Estimates for ideal, clean interfaces

Fd-3m NdPt2(110) on R-3c LaCuO3(11-20) by surrogate r2SCAN+rVV10 → ideal work of separation 4.25 J m⁻²
P42/mnm MgSb2O6(100) on P4/nmm PbClF(001) by surrogate r2SCAN+rVV10 → ideal work of separation 0.32 J m⁻²
P63/mmc MoTe2(0001) on Pnma SrCaGe(001) by surrogate r2SCAN+rVV10 → ideal work of separation 0.63 J m⁻²
orthorhombic HfSi(001)/tetragonal RbAlF4(001) junction by surrogate r2SCAN+rVV10 (remark: this method failed a lab check: work of separation) → ideal work of separation 0.16 J m⁻²
orthorhombic NaAlF4(010)/kesterite Cu2ZnSnS4(100) junction by surrogate r2SCAN+rVV10 → ideal work of separation 0.18 J m⁻²
Pm-3m TbHg(100) on Pnma Sr2Si(001) by surrogate r2SCAN+rVV10 (remark: this method failed a lab check: work of separation) → ideal work of separation 1.6 J m⁻²
L10 NbIr(101)/monoclinic Ga2O3(100) junction by surrogate r2SCAN+rVV10 (remark: this method failed a lab check: work of separation) → ideal work of separation 1.97 J m⁻²
hcp Os(0001)/B2 ErMg(111) junction by surrogate r2SCAN+rVV10 → ideal work of separation 3.63 J m⁻²
hexagonal Mn5Ge3(10-10)/monoclinic BiVO4(010) junction by surrogate r2SCAN+rVV10 (remark: this method failed a lab check: work of separation) → ideal work of separation 1.21 J m⁻²
zircon-type HfSiO4(101)/cubic K2O(110) junction by surrogate r2SCAN+rVV10 → ideal work of separation 2.47 J m⁻²
orthorhombic ScSi(010)/orthorhombic Ru5Si3(010) junction by surrogate r2SCAN+rVV10 → ideal work of separation 4.05 J m⁻²
cubic PtAl(100)/tetragonal YB4(001) junction by surrogate r2SCAN+rVV10 → ideal work of separation 2.99 J m⁻²
Pt(001) on an Al2O3(11−20) (corundum type) substrate by surrogate r2SCAN+rVV10 (remark: this method failed a lab check: a work of adhesion's change between two substrates) → ideal work of separation 1.45 J m⁻²
rock-salt LiF(100)/emplectite BiCuS2(001) junction by surrogate r2SCAN+rVV10 → ideal work of separation 0.21 J m⁻²
cubic ScAl3(111)/ε-GaSe(0001) junction by surrogate r2SCAN+rVV10 (remark: this method failed a lab check: work of separation) → ideal work of separation 0.42 J m⁻²
CsCl-type NdZn(110)/C15 YNi2(111) junction by surrogate r2SCAN+rVV10 → ideal work of separation 2.48 J m⁻²